Surrogate-model predictions

Compound & Method & Work of separation per unit area [J/m²] \\
\hline
Mo$_{3}$Si(110) on top of Cu$_{2}$GeTe$_{3}$(010) & ML-predicted r²SCAN+rVV10 & 2.74 \\
Mg(0001) on top of TmTl(110) & ML-predicted r²SCAN+rVV10 & 1.46 \\